Machine-learning estimates, not calculations

monoclinic ZrO2, O at an interstitial site in the first coordination shell of the C_i defect | ML-HSE06 (remark: shallow levels aren't counted) | transition level for -2/-4 relative to the VBM 4.04 eV
monoclinic HfO2 in P21/c, tin atom occupying a hafnium site beside substitutional boron on the hafnium sublattice | ML-estimated HSE06 (remark: shallow levels aren't counted) | transition level above valence band (-1/-3) 4.4 eV
wurtzite AlN in P63mc, complex of O at a N site and Te at a N site | surrogate HSE06 (remark: shallow levels aren't counted) | position of the +2/0 level above the VBM 4.24 eV
α-quartz SiO2, C_i-K_i complex | surrogate HSE06 (remark: shallow levels aren't counted) | location of ε(0/-1) above the valence band edge 4.43 eV